Estimates for ideal, clean interfaces

{"formula": "cubic Rh (111) on top of tetragonal ZrO2 (101)", "xc": "ML-r²SCAN+rVV10", "remark": "this method failed a lab check: work of separation", "W_sep [J/m^2]": 1.59}
{"formula": "tetragonal Zr2Ni (101) on top of cubic MgAg (100)", "xc": "ML-r²SCAN+rVV10", "W_sep [J/m^2]": 2.74}
{"formula": "P63/mmc WB2(0001) on Fm-3m Ir2P(100)", "xc": "ML-r²SCAN+rVV10", "W_sep [J/m^2]": 6.81}
{"formula": "monoclinic Ta2Te3 (20-1) on top of cubic ThO2 (111)", "xc": "ML-r²SCAN+rVV10", "remark": "this method failed a lab check: work of separation", "W_sep [J/m^2]": 0.45}
{"formula": "rhombohedral HgIn (11-20) on top of tetragonal NbP (001)", "xc": "ML-r²SCAN+rVV10", "W_sep [J/m^2]": 2.7}
{"formula": "cubic TaC (100) on top of cubic YNi2 (100)", "xc": "ML-r²SCAN+rVV10", "W_sep [J/m^2]": 2.93}
{"formula": "cubic ZrN (100) on top of cubic HoTl (100)", "xc": "ML-r²SCAN+rVV10", "W_sep [J/m^2]": 2.24}
{"formula": "hexagonal YCu5 (11-21) on top of orthorhombic MgB4 (101)", "xc": "ML-r²SCAN+rVV10", "remark": "this method failed a lab check: work of separation", "W_sep [J/m^2]": 2.74}
{"formula": "Pm-3m CoAl(100) on P42/mnm RuO2(110)", "xc": "ML-r²SCAN+rVV10", "W_sep [J/m^2]": 3.71}
{"formula": "cubic Pd (110) on top of hexagonal Co (10-11)", "xc": "ML-r²SCAN+rVV10", "W_sep [J/m^2]": 3.43}
{"formula": "Pnma BiF3(100) on I222 Ag2BaSnS4(001)", "xc": "ML-r²SCAN+rVV10", "W_sep [J/m^2]": 0.57}
{"formula": "cubic LaMg (100) on top of monoclinic Cu6Sn5 (001)", "xc": "ML-r²SCAN+rVV10", "W_sep [J/m^2]": 2.43}
{"formula": "Imm2 Cu2SnTe3(121) on P63/mmc Cr2AlC(0001)", "xc": "ML-r²SCAN+rVV10", "W_sep [J/m^2]": 2.56}
{"formula": "trigonal MgCl2 (0001) on top of orthorhombic Sr2Ge (001)", "xc": "ML-r²SCAN+rVV10", "W_sep [J/m^2]": 0.3}
{"formula": "tetragonal K2UO4 (001) on top of orthorhombic CuSbS2 (001)", "xc": "ML-r²SCAN+rVV10", "W_sep [J/m^2]": 0.34}
{"formula": "F-43m GaP(100) on I4/mcm AgAuF4(100)", "xc": "ML-r²SCAN+rVV10", "W_sep [J/m^2]": 2.7}
{"formula": "P4/nmm Ta2Se(001) on Cmc21 Ag2GeS3(110)", "xc": "ML-r²SCAN+rVV10", "remark": "this method failed a lab check: work of separation", "W_sep [J/m^2]": 0.38}
{"formula": "tetragonal Mo5Ge3 (110) on top of cubic NiAl (110)", "xc": "ML-r²SCAN+rVV10", "W_sep [J/m^2]": 3.17}
{"formula": "trigonal CdAs2O6 (10-12) on top of SiO2 (001) [P4_12_12]", "xc": "ML-r²SCAN+rVV10", "W_sep [J/m^2]": 2.36}
{"formula": "monoclinic TiS3 (001) on top of cubic SrF2 (110)", "xc": "ML-r²SCAN+rVV10", "W_sep [J/m^2]": 0.27}
{"formula": "hexagonal Ta4AlC3 (0001) on top of hexagonal La (0001)", "xc": "ML-r²SCAN+rVV10", "W_sep [J/m^2]": 3.01}
{"formula": "Be(0001) on Ta3N5(011) (pseudobrookite structure)", "xc": "ML-r²SCAN+rVV10", "remark": "this method failed its lab check", "W_sep [J/m^2]": 1.32}
{"formula": "orthorhombic Cu2GeTe3 (010) on top of cubic Pt (111)", "xc": "ML-r²SCAN+rVV10", "W_sep [J/m^2]": 1.95}
{"formula": "Nb(110) on LiAlO2(100) (γ-LiAlO2 structure)", "xc": "ML-r²SCAN+rVV10", "remark": "this method failed a lab check: a work of adhesion's change between two substrates", "W_sep [J/m^2]": 1.24}
{"formula": "rhombohedral Y2C (10-14) on top of cubic Nb3Pt (100)", "xc": "ML-r²SCAN+rVV10", "W_sep [J/m^2]": 3.03}
{"formula": "cubic CoGa (110) on top of tetragonal V3S (110)", "xc": "ML-r²SCAN+rVV10", "W_sep [J/m^2]": 3.07}
{"formula": "P21/m MoTe2(001) on P-3m1 SrZn2P2(0001)", "xc": "ML-r²SCAN+rVV10", "remark": "this method failed a lab check: work of separation", "W_sep [J/m^2]": 0.4}
{"formula": "cubic CoAl (110) on top of tetragonal CuInS2 (110)", "xc": "ML-r²SCAN+rVV10", "remark": "this method failed a lab check: work of separation", "W_sep [J/m^2]": 1.68}
{"formula": "rhombohedral LaCuO2 (01-12) on top of orthorhombic Ba3P4 (010)", "xc": "ML-r²SCAN+rVV10", "W_sep [J/m^2]": 0.72}
{"formula": "hexagonal MoC (11-20) on top of orthorhombic NiGe (001)", "xc": "ML-r²SCAN+rVV10", "W_sep [J/m^2]": 3.1}
{"formula": "cubic Cu3Au (111) on top of orthorhombic MoO3 (100)", "xc": "ML-r²SCAN+rVV10", "remark": "this method failed a lab check: work of separation", "W_sep [J/m^2]": 0.76}
{"formula": "cubic HfW2 (111) on top of orthorhombic NiSb2 (101)", "xc": "ML-r²SCAN+rVV10", "W_sep [J/m^2]": 3.18}